* Gd2ThGa4Te6Se3 (P-1): ML-HSE06 hybrid DFT electronic contribution to the dielectric constant 8.2
* MgK2GeTe4 (I-4, tetragonal): ML-HSE06 hybrid DFT electronic contribution to the dielectric constant 5.52
* CuIn2CrTeO10 (P2_1/c, monoclinic): ML-r2SCAN meta-GGA electronic contribution to the dielectric constant 5.70
* AuRbS (Cmcm, orthorhombic): ML-r2SCAN and r2SCAN+rVV10 electronic contribution to the dielectric constant 4.29
* O3-Ni2Na3SbO6: ML-r2SCAN meta-GGA clamped-ion permittivity ε∞ computed with the r2SCAN functional 3.56
* BiVO4 (bismuth vanadate) (Ama2, orthorhombic): ML-r2SCAN meta-GGA electronic contribution to the dielectric constant 5.01
* ZnNbBSF7 (P1, triclinic): ML-HSE06 hybrid DFT electronic contribution to the dielectric constant 2.41
* MnCaSrTe3 (Imm2, orthorhombic): ML-r2SCAN+rVV10 and PBEsol+U electronic contribution to the dielectric constant 7.15